Surrogate-model predictions

When chromium migration by the interstitial mechanism in SiC (space group F-43m) (3C, charge +3) is calculated with ML-predicted r2SCAN, the kinetic barrier to long-range diffusion is 3.38 eV.